Values estimated by a neural network for known or invented materials (not calculations):

crystal, method, remark, work of separation [J/m²]
Si-ended Ti₃SiC₂(0001)/Pd(111) interface, ML-r2SCAN+rVV10, this method failed a lab check, 4.5
ZnGa₂O₄(001)/Zn(0001) interface, ML-r2SCAN+rVV10, this method failed a lab check, 0.8
Zr(0001) on O-ended PtCoO2(01−11) (delafossite structure), ML-r2SCAN+rVV10, this method failed a lab check, 5.1
CuAu(101) on LaAlO3(10−14) (rhombohedral perovskite structure), ML-r2SCAN+rVV10, this method failed a lab check, 1.0
Ni(111) on Mo2C(101) (ζ-Fe2N structure), ML-r2SCAN+rVV10, this method failed a lab check, 4.1
BaO-ended BaZrO₃(001)/Na(110) interface, ML-r2SCAN+rVV10, this method failed a lab check, 0.4
CuZn(110) on Ta2C(0001) (anti-CdI2 structure), ML-r2SCAN+rVV10, this method failed a lab check, 4.2
CdF₂(110)/Cu(111) interface, ML-r2SCAN+rVV10, this method failed a lab check, 1.0
V-ended V₂AlC(0001)/Ir(111) interface, ML-r2SCAN+rVV10, this method failed a lab check, 6.5
Sn-ended SrSnO₃(010)/Rh(001) interface, ML-r2SCAN+rVV10, this method failed a lab check, 2.2
Sn(100) on Mo-ended SrMoO3(001) (cubic perovskite structure), ML-r2SCAN+rVV10, this method failed a lab check, 1.2
rutile-type GeO₂(100)/NiAl(110) interface, ML-r2SCAN+rVV10, this method failed a lab check, 1.3
CuZn(110) on Na2O(111) (antifluorite structure), ML-r2SCAN+rVV10, this method failed a lab check, 0.5
KBr(110)/Re(0001) interface, ML-r2SCAN+rVV10, this method failed a lab check, 0.5
layered boron nitride-type BN(0001)/Ce(001) interface, ML-r2SCAN+rVV10, this method failed a lab check, 0.5
SrHfO₃(001)/Tl(0001) interface, ML-r2SCAN+rVV10, this method failed a lab check, 0.6